Machine-learning estimates

Calculations on monolayer PtS2 on NbS2 with ML-r²SCAN+rVV10 yield a work of separation without relaxation of 0.3 J/m².